Neural-network predictions for known or invented materials

trigonal Al<sub>3</sub>Co<sub>3</sub>Cu<sub>2</sub>F<sub>21</sub> [P-31c, trigonal] / ML-r²SCAN+U / m<sub>e</sub>* 12.4 m_0